Neural-network predictions.

At the ML-DFT (r2SCAN) level, trigonal Ti₃Co₅Rh₂W₅Au₅ (space group P3m1) shows a shear modulus of 73 GPa.
At the ML-DFT (PBEsol) level, Be9Al4Ge8 (space group P63) shows a resistivity at 300 K of 36.0 μΩ cm.
At the ML-DFT (r2SCAN) level, Zr5GaMoAu7 (space group P31m) shows an energy of formation of -0.48 eV per atom.
At the ML-DFT (r2SCAN) level, monoclinic Nd₂MgSnO₆ (space group P2₁/c) (at 300 K) shows an isotopically pure lattice thermal conductivity of 5.3 W/(m K).
According to ML-DFT (r2SCAN), amorphous Sr39Cu36Si25 oxynitride with 37% N (remark: a learned potential made the glass) has an estimated gap with tail states of 2.23 eV.
At the ML-DFT (r2SCAN) level, triclinic BaMg₂ZnIn (space group P1̄) shows an energy of formation of -0.25 eV per atom.
At the ML-DFT (r2SCAN) level, In3MgP (space group P-3m1) shows a shear modulus of 13.6 GPa.
At the ML-hybrid DFT (HSE06) level, rhombohedral rubidium hexafluororuthenate(V) (space group R3̄m) shows an estimated band gap of 3.92 eV.